SmGeO [R-3m]
functional: ML-DFT (r2SCAN)
hole mass (along c): 1.46 m_e